A fitted model's guesses for real and hypothetical materials

Crystal & Space group & Method & Result \\
\hline
hexagonal YScIn & P6_3/mmc & ML-r2SCAN & cell volume per atom 25.7 Å^3/atom \\
hexagonal Y2Au7Zn12 & P-6 & ML-r2SCAN & DOS at EF 0.332 per eV per atom \\